Machine-learning estimates, not calculations

cubic diamond (C), Be_C–Cd_C center; ML-estimated HSE06; pair binding energy (Be_C⁰ + Cd_C⁰ → (Be_C–Cd_C)⁰, energy released on pairing): 6.47 eV
rhombohedral perovskite LaAlO₃, Ta_La–Zr_Al center; surrogate HSE06 (remark: shallow levels aren't counted); transition level ε(+/0) measured from the VBM: 4.91 eV